Estimates from a network trained on simulations (not calculations).

single-layer MoSSe (S side down) in contact with Cu3Au (111) / ML-r2SCAN+rVV10 / energy per unit area to separate the interface into unrelaxed slabs: 0.85 J/m2
single-layer TiS3 in contact with HfN (100) / ML-r2SCAN+rVV10 / energy per unit area to separate the interface into unrelaxed slabs: 3.55 J/m2
single-layer PtTe2 in contact with As (0001) / ML-r2SCAN+rVV10 / energy per unit area to separate the interface into unrelaxed slabs: 0.30 J/m2
monolayer SnSe2 on Fe(110) / ML-r2SCAN+rVV10 / energy per unit area to separate the interface into unrelaxed slabs: 5.06 J/m2
monolayer InSe on PtTe / ML-r2SCAN+rVV10 / energy per unit area to separate the interface into unrelaxed slabs: 0.31 J/m2
single-layer α-In2Se3 (tetrahedral In down) in contact with TiS2 / ML-r2SCAN+rVV10 / energy per unit area to separate the interface into unrelaxed slabs: 0.24 J/m2
single-layer α-In2Se3 (tetrahedral In down) in contact with In (101) / ML-r2SCAN+rVV10 / energy per unit area to separate the interface into unrelaxed slabs: 0.32 J/m2
monolayer α-In2Se3 (octahedral In down) on Bi(0001) / ML-r2SCAN+rVV10 / energy per unit area to separate the interface into unrelaxed slabs: 0.35 J/m2